Ca5As2OS (#123) / ML-r2SCAN+rVV10 / modulus of hydrostatic compression: 60 GPa
MgGa2Au2 (I4/mmm) / ML-r2SCAN / modulus of hydrostatic compression: 87 GPa
Tb3YBe39Si2Au3 (#42) / ML-r2SCAN / modulus of hydrostatic compression: 121 GPa
Y4Co9Te3Pb2 (#65) / ML-r2SCAN / modulus of hydrostatic compression: 81 GPa
Bi3Sr3AuZn2 (Imm2) / ML-r2SCAN / modulus of hydrostatic compression: 41 GPa
HfBa3B2S8 (#140) / ML-r2SCAN+rVV10 / modulus of hydrostatic compression: 50 GPa
Sr2CaZr2Cu3Sn8 (R3m) / ML-r2SCAN / modulus of hydrostatic compression: 63 GPa
AgGaSe2 (Pmn21) / ML-r2SCAN+rVV10 / modulus of hydrostatic compression: 55 GPa
MgAg2Br4 (#111) / ML-r2SCAN+rVV10 / modulus of hydrostatic compression: 20 GPa
Ce2RbSe6 (#71) / ML-r2SCAN+rVV10 / modulus of hydrostatic compression: 35 GPa
ReGdB4 (#55) / ML-r2SCAN / modulus of hydrostatic compression: 235 GPa
Sn2GaY2 (#12) / ML-r2SCAN / modulus of hydrostatic compression: 66 GPa
AgNaBC2N (#2) / ML-r2SCAN / modulus of hydrostatic compression: 36 GPa
Tl2Ta4O11 (C2/c) / ML-r2SCAN / modulus of hydrostatic compression: 149 GPa
MgLiSe2 (#123) / ML-r2SCAN / modulus of hydrostatic compression: 54 GPa
SrTeGe (P4/nmm) / ML-r2SCAN+rVV10 / modulus of hydrostatic compression: 39 GPa
Ir2HgSc4 (#166) / ML-r2SCAN / modulus of hydrostatic compression: 114 GPa
NaSr3Be3(AlO3)3F4 (R3m) / ML-r2SCAN / modulus of hydrostatic compression: 105 GPa
Ga8Hf3Ca4Si2 (#3) / ML-r2SCAN / modulus of hydrostatic compression: 72 GPa
BeZn4Te5 (P3m1) / ML-r2SCAN+rVV10 / modulus of hydrostatic compression: 52 GPa
InFeAg4 (#124) / ML-r2SCAN / modulus of hydrostatic compression: 94 GPa
Mg3MnHf3Ge2 (P-62m) / ML-r2SCAN / modulus of hydrostatic compression: 91 GPa
InCuTiY (#99) / ML-r2SCAN / modulus of hydrostatic compression: 85 GPa
BaGaAu2Al (I-4m2) / ML-r2SCAN / modulus of hydrostatic compression: 67 GPa